Output of a DFT surrogate

Bi2FeBO6 [P-1] by ML-r2SCAN+U => spacing between the uppermost valence band and the next one of like spin 0.061 eV
ScMnO3 [Pnma] by ML-r2SCAN+U => spacing between the uppermost valence band and the next one of like spin 0.479 eV
RbHgPuS3 [Cmcm] by ML-r2SCAN+rVV10 => spacing between the uppermost valence band and the next one of like spin 0.041 eV
Sc3GeCrS7 [C2/m] by ML-DFT (r2SCAN) => spacing between the uppermost valence band and the next one of like spin 0.187 eV
Li2CeSc3Cu2S8 [P-1] by ML-DFT (r2SCAN) => spacing between the uppermost valence band and the next one of like spin 0.660 eV
BaNa6Pu3Mg2S12 [P2/m] by ML-DFT (r2SCAN) => spacing between the uppermost valence band and the next one of like spin 0.065 eV
Mn3Ti4(PO4)6 [P-1] by ML-r2SCAN+U => spacing between the uppermost valence band and the next one of like spin 0.057 eV
Ba2Co2ClF7 [P21/m] by ML-r2SCAN+U => spacing between the uppermost valence band and the next one of like spin 0.005 eV